Machine-learning estimates, not calculations

At the ML-predicted r2SCAN+rVV10 level, a Bi2Ir2O7 (111)/CoSi2 (111) junction shows a work of separation of 3.37 J/m².